Calculated results with some random noise added

m-hafnia, strontium–yttrium complex (Sr(Hf)–Y(Hf)) | approximate HSE06 (remark: the host may rearrange around Sr_Hf–Y_Hf(-1); the host may rearrange around Sr_Hf(0)) | binding energy (positive if they attract) (Sr_Hf(0) + Y_Hf(-1) → Sr_Hf–Y_Hf(-1)): 0.88 eV